Estimated by a model fitted to DFT

crystal  space group  system  method  result
c-In2O3  -  Na–N complex (Na_In–N_i)  estimated DFT-HSE06  pair binding energy (n-type limit, E_F = E_c, positive = bound) 0.73 eV
ferroelectric orthorhombic HfO2  -  Se–K complex (Se_O–K_i)  ML-DFT-HSE06  pair binding energy ((Se_O–K_i) (q = +7) from Se_O (q = +6) + K_i (q = +1), positive = bound) -0.87 eV
alpha-Al2O3  R-3c  Hf on Al's site next to Y on Al's site  surrogate DFT-HSE06  pair binding energy (p-type limit, E_F = E_v, positive = bound) -0.1 eV